Estimates from a network trained on simulations for materials that may not exist (not calculations)

When Tl solute in Rh at 600 K is calculated with ML-DFT (r2SCAN), the free energy of segregation to grain boundaries is -0.81 eV. When Mg–Si–Sr–O–N glass (23.1 at.% Mg, 19.5 at.% Si, 2.7 at.% Sr, 34.5 at.% O and 20.2 at.% N) is calculated with an ML model of a learned potential, the density is 2.97 g/cm³. We ran ML-DFT (r2SCAN) on Sc2GaN3 (Pmn21) and found that its electronic permittivity is 7.69. We ran ML-r²SCAN+rVV10 on GaGeTeSe glass (atomic ratio Ga:Ge:Te:Se = 8:9:53:30) (remark: a learned potential made the glass) and found that its Young's modulus is 19.3 GPa.